Surrogate-model predictions

With ML-r2SCAN+rVV10, we obtain for a LaGaO3(001)/WO3(001) stack a work of interfacial separation of 1.1 J m⁻². With ML-r2SCAN+rVV10, we obtain for a ZrH2(101)/CuAu(101) stack a work of interfacial separation of 2.4 J m⁻². Calculations on a CoGe2(201)/MgAl2O4(110) stack with ML-r2SCAN+rVV10 (remark: this method failed a lab check: work of separation) yield a work of interfacial separation of 0.89 J m⁻². Calculations on a ZrRu(111)/Pr2O2S(0001) stack with ML-r2SCAN+rVV10 (remark: this method failed a lab check: work of separation) yield a work of interfacial separation of 1.94 J m⁻².